Q: What does ML-r2SCAN give for Na4ScHgAs3Se9 (space group No. 109)?
A: The effective mass of electrons is 0.4 m0.